Estimated by a model fitted to DFT

compound	theory	remark	work of separation [J/m²]
tetragonal Hf2Ge (101)/cubic RbI (100) junction	surrogate r2SCAN+rVV10	this method failed a lab check: work of separation	0.5
hexagonal Tc (10-11)/hexagonal Ti3Se4 (10-10) junction	surrogate r2SCAN+rVV10	-	2.2
tetragonal KInTe2 (110)/trigonal MgBe2N2 (10-11) junction	surrogate r2SCAN+rVV10	-	0.4
fcc Au (111)/tetragonal SrO2 (001) junction	surrogate r2SCAN+rVV10	this method failed a lab check: work of separation	0.7
orthorhombic Pb2OClF (010)/cubic SrTiO3 (110) junction	surrogate r2SCAN+rVV10	-	0.7
Hf (0001) in contact with Y-terminated YB2 (0001) (aluminium diboride type)	surrogate r2SCAN+rVV10	this method has passed no lab check, and failed one on pairs that react	2.6
tetragonal Hf2Ge (211)/hexagonal WS2 (0001) junction	surrogate r2SCAN+rVV10	this method failed a lab check: work of separation	0.8
tetragonal SrHCl (001)/tetragonal InGaAs2 (100) [zincblende (110)] junction	surrogate r2SCAN+rVV10	-	0.3
B20 PdGa (111)/α-MoGe2 (100) junction	surrogate r2SCAN+rVV10	-	2.9
cubic V3Si (100)/hexagonal BaNiO3 (11-20) junction	surrogate r2SCAN+rVV10	this method failed a lab check: work of separation	4.5
cubic ScS (100)/rhombohedral KErTe2 (11-20) junction	surrogate r2SCAN+rVV10	this method failed a lab check: work of separation	0.6
I41/amd NbBO4(100) on P-3m1 HfS2(0001)	surrogate r2SCAN+rVV10	-	0.3
fcc Pt (100)/orthorhombic Nb3B4 (101) junction	surrogate r2SCAN+rVV10	-	5.8
F-43m BN(111)A on P-3m1 CaCd2As2(0001)	surrogate r2SCAN+rVV10	-	1.1
hexagonal TaS2 (0001)/cubic Si (111) junction	surrogate r2SCAN+rVV10	this method failed a lab check: work of separation	1.6
P-3m1 Ta2C(10-10) on Fm-3m NaBr(100)	surrogate r2SCAN+rVV10	this method failed a lab check: work of separation	0.9
Ce (111) in contact with ZrO2 (210) (polar orthorhombic hafnia structure)	surrogate r2SCAN+rVV10	this method failed a lab check: a work of adhesion's change between two substrates	1.8
P4/mmm CoPt(101) on P63/mmc Ti(0001)	surrogate r2SCAN+rVV10	-	5.5
tetragonal FePt (101)/cubic V3Si (100) junction	surrogate r2SCAN+rVV10	-	4.5
orthorhombic SrNbO3 (010)/tetragonal CdGeAs2 (100) junction	surrogate r2SCAN+rVV10	this method failed a lab check: work of separation	1.6
cubic CoGa (110)/SnSe (100) [Pnma] junction	surrogate r2SCAN+rVV10	this method failed a lab check: work of separation	1
Fm-3m Cu(111) on R3m InGaZnO4(11-20)	surrogate r2SCAN+rVV10	this method failed a lab check: work of separation	1.5
fcc Al (100)/cubic ZrC (100) junction	surrogate r2SCAN+rVV10	-	2.2
P63/mmc Hf2S(10-12) on C2/c ZnSiO3(110)	surrogate r2SCAN+rVV10	this method failed a lab check: work of separation	2.3